Crystal, Space group, Theory, Result
monoclinic Mg2(CH2O2N)(BO3), P21, ML-r²SCAN+rVV10, average electron effective mass 3.2 m₀
orthorhombic AlOY, Imma, ML-DFT (r2SCAN), predicted VBM–CBM gap 0.00 eV